Estimated by a model fitted to DFT

compound	functional	remark	result
Fm-3m Au(100) on P63/mmc Mg(0001)	ML-estimated r2SCAN+rVV10	-	work of interfacial separation 2.8 J/m²
CrO₂(100) (P4₂/mnm) on top of Tm₂O₂S(01-11) (P-3m1)	ML-estimated r2SCAN+rVV10	this method failed a lab check: work of separation	work of interfacial separation 1.15 J/m²
Zn(10-10) (P6₃/mmc) on top of ZrTe(10-11) (P-6m2)	ML-estimated r2SCAN+rVV10	-	work of interfacial separation 1.88 J/m²
Y₂BiO₂(101) (I4/mmm) on top of KErS₂(0001) (R-3m)	ML-estimated r2SCAN+rVV10	this method failed a lab check: work of separation	work of interfacial separation 0.95 J/m²
ZnO(11-20) (P6₃mc) on top of ScAlO₃(001) (Pnma)	ML-estimated r2SCAN+rVV10	-	work of interfacial separation 1.37 J/m²
ZrSi(210)–Mg(0001) interface	ML-estimated r2SCAN+rVV10	this method has passed no lab check, and failed one on pairs that react	work of separation (WoS) 1.82 J/m²
AlB₂(0001) (P6/mmm) on top of Ti₂C(111) (Fd-3m)	ML-estimated r2SCAN+rVV10	-	work of interfacial separation 7.07 J/m²
Ru₇B₃(0001) (P6₃mc) on top of Sb₂Te₂Se(0001) (R-3m)	ML-estimated r2SCAN+rVV10	this method failed a lab check: work of separation	work of interfacial separation 2.26 J/m²
W(100) (Pm-3n) on top of Pa(101) (I4/mmm)	ML-estimated r2SCAN+rVV10	-	work of interfacial separation 4.97 J/m²
R-3m Pt3Te4(0001) on I41/a SrMoO4(112)	ML-estimated r2SCAN+rVV10	this method failed a lab check: work of separation	work of interfacial separation 0.34 J/m²
I-43m Pd16S7(110) on Pm-3m TbMg(110)	ML-estimated r2SCAN+rVV10	-	work of interfacial separation 3.38 J/m²
Ta₂Ni(110) (I4/mcm) on top of NbAs₂(10-1) (C2/m)	ML-estimated r2SCAN+rVV10	-	work of interfacial separation 3.63 J/m²
P6/mmm BaAg5(10-10) on P4/nmm ZrS(001)	ML-estimated r2SCAN+rVV10	-	work of interfacial separation 0.87 J/m²
TaTe₂(20-1) (C2/m) on top of Pt(111) (Fm-3m)	ML-estimated r2SCAN+rVV10	-	work of interfacial separation 1.6 J/m²
Pt₂Te₃(0001) (R-3m) on top of GaAs(111)A (F-43m)	ML-estimated r2SCAN+rVV10	this method failed a lab check: work of separation	work of interfacial separation 0.56 J/m²
CoSn₂(110) (I4/mcm) on top of NbB(010) (Cmcm)	ML-estimated r2SCAN+rVV10	-	work of interfacial separation 3.61 J/m²
I4/mcm Ta2Si(112) on R-3m B6P(0001)	ML-estimated r2SCAN+rVV10	this method failed a lab check: work of separation	work of interfacial separation 4.37 J/m²
VN(100) (Fm-3m) on top of Zr(0001) (P6₃/mmc)	ML-estimated r2SCAN+rVV10	-	work of interfacial separation 3.55 J/m²
P6/mmm NbAu2(11-20) on I-42d MgGeP2(110)	ML-estimated r2SCAN+rVV10	this method failed a lab check: work of separation	work of interfacial separation 2.11 J/m²
Mo₂B(001) (I4/mcm) on top of KNbO₃(010) (Amm2)	ML-estimated r2SCAN+rVV10	this method failed a lab check: work of separation	work of interfacial separation 1.79 J/m²
I4/mcm Hf2Si(101) on R-3m RbNdO2(10-14)	ML-estimated r2SCAN+rVV10	this method failed a lab check: work of separation	work of interfacial separation 1.21 J/m²
ZrTe₂(0001) (P-3m1) on top of NbRh₃(111) (Pm-3m)	ML-estimated r2SCAN+rVV10	-	work of interfacial separation 1.63 J/m²
Cu₃Ge(001) (Pmmn) on top of TiH₂(101) (I4/mmm)	ML-estimated r2SCAN+rVV10	-	work of interfacial separation 1.98 J/m²
Ru(0001) (P6₃/mmc) on top of CaCd₂As₂(0001) (P-3m1)	ML-estimated r2SCAN+rVV10	this method failed a lab check: work of separation	work of interfacial separation 1.96 J/m²